Machine-learning estimates, not calculations

{"compound": "Rh2P (110) [Fm-3m]/Sr2GeSe4 (100) [Ama2] stack", "method": "surrogate r²SCAN+rVV10", "remark": "this method failed a lab check: work of separation", "work of separation [J/m²]": 1}
{"compound": "InSe (0001) [R3m]/ZrO2 (001) [P42/nmc] stack", "method": "surrogate r²SCAN+rVV10", "work of separation [J/m²]": 0.3}
{"compound": "Fd-3m LaPt2(111) on Fm-3m Pb(111)", "method": "surrogate r²SCAN+rVV10", "work of separation [J/m²]": 1.9}
{"compound": "MgPd (110) [Pm-3m]/GaS (0001) [P63/mmc] stack", "method": "surrogate r²SCAN+rVV10", "remark": "this method failed a lab check: work of separation", "work of separation [J/m²]": 0.6}
{"compound": "P63/mmc WSe2(0001) on C2/m Ga4GeO8(20-1)", "method": "surrogate r²SCAN+rVV10", "work of separation [J/m²]": 0.3}
{"compound": "Ni(111) on HfN(001) (rock salt structure)", "method": "surrogate r²SCAN+rVV10", "remark": "this method has passed no lab check, and failed one on pairs that react", "work of separation [J/m²]": 3.7}
{"compound": "Pm-3m TmAu(110) on Pnnm RuP2(001)", "method": "surrogate r²SCAN+rVV10", "remark": "this method failed a lab check: work of separation", "work of separation [J/m²]": 3.1}
{"compound": "Zr2Se (010) [Pnnm]/MnPd (110) [P4/mmm] stack", "method": "surrogate r²SCAN+rVV10", "work of separation [J/m²]": 3}
{"compound": "Mo (110) [Im-3m]/HfGe2 (010) [Cmcm] stack", "method": "surrogate r²SCAN+rVV10", "work of separation [J/m²]": 4}
{"compound": "CoB (001) [Pnma]/LaPb3 (111) [Pm-3m] stack", "method": "surrogate r²SCAN+rVV10", "work of separation [J/m²]": 2.5}
{"compound": "Aea2 Si2CN4(100) on I4/mmm Sr4P2O(001)", "method": "surrogate r²SCAN+rVV10", "work of separation [J/m²]": 1.2}
{"compound": "Pm-3m ScPt3(111) on P63mc AlN(11-20)", "method": "surrogate r²SCAN+rVV10", "remark": "this method failed a lab check: work of separation", "work of separation [J/m²]": 2.4}
{"compound": "Bi2Ru2O7 (110) [Fd-3m]/YPd3 (110) [Pm-3m] stack", "method": "surrogate r²SCAN+rVV10", "work of separation [J/m²]": 3.3}
{"compound": "TiIr3 (111) [Pm-3m]/PaAs2 (001) [P4/nmm] stack", "method": "surrogate r²SCAN+rVV10", "work of separation [J/m²]": 3.3}
{"compound": "Ga2O3 (0001) [R-3c]/SrCl2 (111) [Fm-3m] stack", "method": "surrogate r²SCAN+rVV10", "work of separation [J/m²]": 0.8}
{"compound": "VFeSb (110) [F-43m]/AgAlO2 (10-10) [P63/mmc] stack", "method": "surrogate r²SCAN+rVV10", "work of separation [J/m²]": 1.4}
{"compound": "Sm (0001) [P63/mmc]/InAs (110) [F-43m] stack", "method": "surrogate r²SCAN+rVV10", "remark": "this method failed a lab check: work of separation", "work of separation [J/m²]": 1.9}
{"compound": "CaO (100) [Fm-3m]/MgTe (11-20) [P63mc] stack", "method": "surrogate r²SCAN+rVV10", "work of separation [J/m²]": 0.5}
{"compound": "P4132 Nb3Al2C(110) on P213 PtAl(110)", "method": "surrogate r²SCAN+rVV10", "work of separation [J/m²]": 4.2}
{"compound": "P3121 IrGe4(0001) on Pnma IrSi(010)", "method": "surrogate r²SCAN+rVV10", "work of separation [J/m²]": 2.9}
{"compound": "BaSnO3 (100) [Pm-3m]/ZnGa2Te4 (100) [I-4] stack", "method": "surrogate r²SCAN+rVV10", "work of separation [J/m²]": 0.4}
{"compound": "Mn5Si3-type Ti5Si3 (10−10) with a Pd (111) overlayer", "method": "surrogate r²SCAN+rVV10", "remark": "this method has passed no lab check, and failed one on pairs that react", "work of separation [J/m²]": 4.8}
{"compound": "P42/mnm TiO2(110) on Pbcm PbO(100)", "method": "surrogate r²SCAN+rVV10", "work of separation [J/m²]": 0.4}
{"compound": "HfIr3 (111) [Pm-3m]/Mo5Si3 (110) [I4/mcm] stack", "method": "surrogate r²SCAN+rVV10", "work of separation [J/m²]": 5.1}
{"compound": "fluorite-type ThO2 (110) with a Sr (001) overlayer", "method": "surrogate r²SCAN+rVV10", "remark": "this method failed a lab check: a work of adhesion's change between two substrates", "work of separation [J/m²]": 0.9}
{"compound": "NbN (10-12) [P-6m2]/AuSn4 (001) [Ccce] stack", "method": "surrogate r²SCAN+rVV10", "work of separation [J/m²]": 2.9}
{"compound": "Pm-3m BaNbO3(111) on P-3m1 Co2AlSi2(0001)", "method": "surrogate r²SCAN+rVV10", "work of separation [J/m²]": 2.7}
{"compound": "ZrNi3 (0001) [P63/mmc]/Mo2C (010) [Pbcn] stack", "method": "surrogate r²SCAN+rVV10", "work of separation [J/m²]": 4.4}
{"compound": "I-43m Pd16S7(110) on Pm-3m Sr3BiN(110)", "method": "surrogate r²SCAN+rVV10", "remark": "this method failed a lab check: work of separation", "work of separation [J/m²]": 2}
{"compound": "Fm-3m LaS(100) on Pm-3m NbRh3(100)", "method": "surrogate r²SCAN+rVV10", "work of separation [J/m²]": 2.7}
{"compound": "LaNi2 (111) [Fd-3m]/TlSbTe2 (0001) [R-3m] stack", "method": "surrogate r²SCAN+rVV10", "remark": "this method failed a lab check: work of separation", "work of separation [J/m²]": 1.7}
{"compound": "ScPt3 (100) [Pm-3m]/Ti3B4 (001) [Immm] stack", "method": "surrogate r²SCAN+rVV10", "work of separation [J/m²]": 4.4}